Estimates, from a fitted model

Columns: ML-estimated bulk modulus B [GPa]; ML-estimated shear modulus G [gigapascals]; ML-estimated Debye temperature θ_D [K]; ML-estimated thermal conductivity κ [W/m·K]
SrZn(ZrO<sub>3</sub>)<sub>2</sub>, 154 80 491 2.40
W<sub>2</sub>GaN, 261 114 365 19.5
MnAgSn, 61 25.1 211 16.2
Rb<sub>2</sub>SBr<sub>6</sub>, 15.7 7.7 140 0.65
Ti3AlClN, 138 78 521 3.93
Na6Ge2O7 [C2/m], 56 26.8 418 3.34
Gd1.47Y0.53O3, 136 61 391 4.96
CaTi<sub>2</sub>MnO<sub>6</sub>, 176 91 600 2.34
Sr<sub>2</sub>CaCu<sub>2</sub>(InO<sub>4</sub>)<sub>2</sub>, 122 60 420 2.81
LaAg2F5, 65 17.0 222 0.78
TaNbCr2S8, 54 34.9 299 3.82
GdNbAlClO<sub>5</sub>, 104 51 411 2.47
Cr<sub>3</sub>Ag<sub>6</sub>Te<sub>4</sub>Pt<sub>7</sub>, 108 31.1 165 4.75
Sm0.95In0.05S, 65 37.7 261 9.8
Ni0.06Ga0.94, 69 34.7 298 41.6
CdCl, 23.1 9.8 160 1.27
GdSi<sub>4</sub>Ag, 92 53 386 15.7